Machine-learning estimates, not calculations

## Pd(001)/Zr-ended orthorhombic perovskite-type SrZrO3(101) interface
ML-r2SCAN+rVV10 results
remark: this method failed a lab check: a work of adhesion's change between two substrates
ideal work of separation: 1.5 J/m2

## Pm-3m CuAu3(100) on Pm-3m BaSnO3(100)
ML-r2SCAN+rVV10 results
remark: this method failed a lab check: work of separation
ideal work of separation: 1.6 J/m2